These calculated values have been blurred a little, so none is exact

With approximate r2SCAN, we obtain for the +1 state of Ag atom at an interstitial site in InP (F-43m) (zinc-blende) an activation energy for migration (in all three dimensions) of 1.03 eV.

Calculations on the +1 state of Li on interstitial sites in BAs (zinc-blende) with approximate r2SCAN yield a migration barrier (in all three dimensions) of 1.13 eV.

Calculations on interstitial Zr diffusion in SnO2 (P42/mnm) (rutile, charge +4) with approximate HSE06 yield a long-range migration barrier (along [0 0 1]) of 1.51 eV.

Calculations on migration of interstitial hydrogen in HfO2 (Pca21) (polar orthorhombic, charge -1) with approximate HSE06 yield a migration energy (along [1 0 0]) of 1.03 eV.

With approximate r2SCAN, we obtain for the +1 state of Li_i in anatase TiO2 a migration barrier (in all three dimensions) of 0.69 eV.

Calculations on the +1 state of mobile interstitial Au in Sc2O3 (bixbyite) with approximate HSE06 yield a migration barrier (in all three dimensions) of 0.82 eV.

Calculations on interstitial Mn in charge state +2 in ZnSe (F-43m) (zinc-blende, unpaired electrons: 5) with approximate r2SCAN yield an activation energy for migration (in all three dimensions) of 0.58 eV.

Calculations on La-site Ga with an adjacent La vacancy in charge state -3 in La2O3 (hexagonal) with approximate r2SCAN yield a rate-limiting migration barrier (within the (0 0 1) plane) of 1.25 eV.

With approximate HSE06, we obtain for lanthanum migration by the interstitial mechanism in HfSiO4 (I41/amd) (zircon-type, charge +3) a diffusion barrier (along [0 0 1]) of 1.85 eV.

Calculations on the Mo interstitial carrying total charge +2 in quartz-type GeO2 (unpaired electrons: 2) with approximate HSE06 yield a hopping barrier for long-range diffusion (along [0 0 1]) of 1.01 eV.

With approximate r2SCAN, we obtain for the -1 state of interstitial H in GaSb (zinc-blende) a hopping barrier for long-range diffusion (in all three dimensions) of 1.27 eV.

Calculations on vacancy-mediated chromium diffusion in Ti (P63/mmc) (hcp, on Ti's site, paired with a vacancy of Ti) with approximate r2SCAN yield an activation energy for migration (within the (0 0 1) plane) of 0.92 eV.

Calculations on the -2 state of substitutional Cu on the Mg sublattice diffusing with a Mg vacancy in MgO (rock-salt, unpaired electrons: 1) with approximate r2SCAN (remark: The lowest form has the vacancy as far from the guest as the definition allows, so they may repel, and be kept together only by the definition) yield a long-range migration barrier (in all three dimensions) of 2.2 eV.

With approximate HSE06, we obtain for the +2 state of the Hf interstitial in SiO2 (P3221) (α-quartz) (remark: The lowest form's or the saddle's largest moves, in the smaller cell and then in HSE06, add up to over 0.8 Å, so HSE06's value is less sure; At the highest saddle the closed shell isn't the lowest electronic state) a long-range migration barrier (along [0 0 1]) of 1.25 eV.

Calculations on the Mo interstitial in the 0 charge state in silicon with approximate HSE06 (remark: At the highest saddle the closed shell isn't the lowest electronic state; If the spin changes on the way, to 2 unpaired electrons, the barrier in r2SCAN could be as low as 2.26 eV; If the spin changes on the way, to 2 unpaired electrons, the barrier in HSE06 could be as low as 2.20 eV; If the spin changes on the way, to 4 unpaired electrons, the barrier in r2SCAN in the smaller cell could be as low as 2.32 eV) yield a migration enthalpy (in all three dimensions) of 2.16 eV.

Calculations on the -4 state of Be on the Ga site paired with a Ga vacancy in GaP (zinc-blende) with approximate HSE06 (remark: The guest and the vacancy have formal charges of one sign, so they may repel, and be kept together only by the definition) yield a migration energy (in all three dimensions) of 2.29 eV.